{"compound": "GeSiTe glass (atomic ratio Ge:Si:Te = 22:16:62)", "method": "an ML model of a learned potential", "mass per unit volume [g/cc]": 4.8}